Surrogate-model predictions

[estimated DFT-HSE06] β-Ga2O3 (C2/m), F on O's site next to interstitial Be: binding energy (positive if they attract) (Fermi level at the conduction band's bottom) = 0.26 eV